Approximate values from a learned model for materials that may not exist:

Calculations on Ni3P (trinickel phosphide) [I-4] with ML-r²SCAN yield an orientation-averaged linear expansion coefficient α(300 K) of 11.8 10⁻⁶/K.